Estimates for ideal, clean interfaces

P6/mmm HfB2(11-20) on P21/m ZrTe3(001) / ML-r²SCAN+rVV10 / work of separation (WoS) 1.26 J/m2
orthorhombic PdGe(101)/tetragonal Li2CN2(100) junction / ML-r²SCAN+rVV10 (remark: this method failed a lab check: work of separation) / work of separation (WoS) 0.67 J/m2
cubic Al(111)/cubic KZnF3(110) junction / ML-r²SCAN+rVV10 (remark: this method failed a lab check: work of separation) / work of separation (WoS) 0.73 J/m2
P4/mbm V3B2(201) on Pm-3m BaSnO3(110) / ML-r²SCAN+rVV10 (remark: this method failed a lab check: work of separation) / work of separation (WoS) 3.51 J/m2
tetragonal TiAl3(101)/cubic Li2Te(110) junction / ML-r²SCAN+rVV10 (remark: this method failed a lab check: work of separation) / work of separation (WoS) 0.87 J/m2
cubic CoGa(110)/cubic HfO2(111) junction / ML-r²SCAN+rVV10 (remark: this method failed a lab check: work of separation) / work of separation (WoS) 0.65 J/m2
cubic Ac(111)/rhombohedral AlF3(01-12) junction / ML-r²SCAN+rVV10 (remark: this method failed a lab check: work of separation) / work of separation (WoS) 1.01 J/m2
hexagonal Cd(10-11)/hexagonal Pd2Si(10-10) junction / ML-r²SCAN+rVV10 / work of separation (WoS) 2.36 J/m2
tetragonal MoB(001)/trigonal Ge2Sb2Te5(0001) junction / ML-r²SCAN+rVV10 (remark: this method failed a lab check: work of separation) / work of separation (WoS) 1.02 J/m2
rhombohedral Bi(01-12)/rhombohedral ZnCO3(10-14) junction / ML-r²SCAN+rVV10 (remark: this method failed a lab check: work of separation) / work of separation (WoS) 0.28 J/m2
cubic Pd(111)/trigonal SiO2(01-11) junction / ML-r²SCAN+rVV10 (remark: this method failed a lab check: work of separation) / work of separation (WoS) 1.58 J/m2
orthorhombic RuB2(001)/orthorhombic BaAg2(011) junction / ML-r²SCAN+rVV10 / work of separation (WoS) 2.16 J/m2
monoclinic CoGe(100)/orthorhombic SiS2(110) junction / ML-r²SCAN+rVV10 (remark: this method failed a lab check: work of separation) / work of separation (WoS) 0.53 J/m2
Al(001)/W2C(111) / ML-r²SCAN+rVV10 (remark: this method has passed no lab check, and failed one on pairs that react) / interfacial cleavage energy 3.21 J/m2
tetragonal TaRu(101)/cubic CaTe(100) junction / ML-r²SCAN+rVV10 (remark: this method failed a lab check: work of separation) / work of separation (WoS) 1.49 J/m2
trigonal AgScSe2(10-10)/orthorhombic PdF4(110) junction / ML-r²SCAN+rVV10 / work of separation (WoS) 1.84 J/m2